Estimates, from a fitted model

For each compound: ML-estimated thermal expansion coefficient [10⁻⁶/K]; ML-estimated volume per atom [Å^3]; ML-estimated thermal conductivity [W/mK]
DyB₂Ti₂ is 7.9, 14.31, 28.0
TiGe (space group Fm3̄m) is 11, 16.30, 8.3
Cu₀.₉₆Ag₀.₀₄Se is 14, 19.51, 9.4
NiInZr is 11, 17.81, 13.2
NbFe₂Si is 9, 12.42, 23.4
Sr₀.₀₅Na₀.₉₅I is 45, 34.4, 1.24
Sr3CeAl2N5 is 9, 15.64, 2.07
GaNaS₂ is 16, 22.3, 3.50
CoGaB is 12, 10.34, 22.7
Mg0.01CrFeCoNi0.99 is 15, 11.60, 23.2
KYTe₂O₈ is 11, 14.00, 2.89
sulfur monoxide (SO) is 31, 19.49, 4.33
B₃MoO₈ is 17, 12.48, 5.2
Sn6Te10Pb is 18, 31.8, 0.58
Y0.09Zr0.91O1.962 is 9, 11.60, 3.19
Rb₀.₅Ba₀.₅ is 44, 76.7, 9.6
FeCoNi₀.₆Pd₀.₄Cr is 14, 12.16, 20.1
CuC₂ is 13, 11.90, 13.6
InTi₄N₃ is 10, 11.89, 7.3
Al₀.₉₈In₀.₀₂P is 3.5, 20.6, 35.6
Ga₂Mn is 17, 15.93, 11.8
TiOF₇ is 28, 14.25, 1.33
Zn₅.₄₄GaSn₀.₅₆O₈ is 6.4, 11.77, 8.1
LiTb(SO4)2 is 14, 12.20, 2.58